These calculated values have been blurred a little, so none is exact

{"formula": "rhombohedral perovskite LaAlO3", "case": "O vacancy beside substitutional N on the O sublattice", "xc": "approximate HSE06", "stabilization energy of the pair in N_O(-1) + v_O(+2) → N_O–v_O(+1) [eV]": 0.48}
{"formula": "wurtzite ZnO", "case": "Na_Zn-V_O complex", "xc": "approximate HSE06", "remark": "a level of Na_Zn may be missing", "binding energy (attraction positive) for Na_Zn(-1) + v_O(0) → Na_Zn–v_O(-1) [eV]": 0.06}